Crystal, Space group, Theory, Result
triclinic BaN12Sr2Ti3Y6, P-1, ML-DFT (r2SCAN), elastic stiffness C44 65.2 GPa
monoclinic As2CaF14H2, P2_1/c, ML-r2SCAN shifted to the HSE06 gap, V_d 104